ML estimates for known or invented materials (not simulated directly)

formula & space group & system & theory & remark & result \\
\hline
skutterudite LaOs$_{4}$Sb$_{12}$ & - & - & ML-r2SCAN & - & formation energy -0.23 eV per atom \\
ScGe on ZnO(10-10) & - & - & ML-r2SCAN & - & interface energy -3.52 J/m² \\
chromium yttrium sulfide (CrY$_{5}$S$_{6}$) & C2/m & (10$\bar{1}$) slab & ML-r2SCAN & - & work function 2.49 eV \\
Cr3Hf on amorphous Al2O3 & - & - & ML-r2SCAN & a learned potential made the glass & unrelaxed work of separation 3.08 J/m² \\
Bi$_{7}$HfO$_{4}$N$_{4}$ & P4/mmm & - & ML-r²SCAN, quasi-harmonic to first order & - & mean linear thermal expansion at 300 K by r2SCAN 12.0 10⁻⁶/K \\
film of Al(001) on Ca-terminated orthorhombic perovskite-type CaSnO$_{3}$(010) & - & - & ML-r²SCAN+rVV10 with HSE06 band edges & - & electron barrier -0.08 eV \\
hafnium zirconium germanide (Hf$_{3}$Zr$_{2}$Ge$_{3}$) & P6$_{3}$/mcm & (11$\bar{2}$0) slab & ML-RPBE & - & adsorption energy of COOH by RPBE -2.37 eV \\
Cmm2 V$_{2}$MoO$_{8}$(010)/P$\bar{4}$3m Cu$_{3}$VS$_{4}$(110) junction & - & - & ML-r²SCAN+rVV10 & this method failed a lab check & work of separation 0.80 J/m² \\
tantalum chromium aluminum carbide (Ta$_{3}$CrAl$_{2}$C$_{2}$) & P3m1 & - & ML-r2SCAN & - & shear modulus 130 GPa \\
strontium manganese indium arsenide (SrMnIn$_{2}$As$_{6}$) & P$\bar{1}$ & - & ML-r²SCANh & without LO-TO splitting & highest zone-center phonon 262 cm⁻¹ \\
silver cadmium tin selenide (Ag$_{2}$CdSnSe$_{4}$) & I$\bar{4}$2m & silver-on-cadmium antisite defect, optimal growth conditions for forming the defect & ML-r²SCAN with HSE06 band edges & further charges may be stable & formation energy with Fermi level in mid gap 0.36 eV \\
magnesium cadmium zinc sulfide (Mg$_{2}$CdZnS$_{4}$) & I$\bar{4}$2m & vacant sulfur site & ML-DD-RSH-CAM & further charges may be stable & transition level above valence band (+1/0) 2.44 eV \\